Surrogate-model predictions

ML-estimated r2SCAN+rVV10 gives P63/mmc Ti2AlC(0001) on Pm-3m MgAg(111) a work of separation (WoS) of 2.9 J m-2.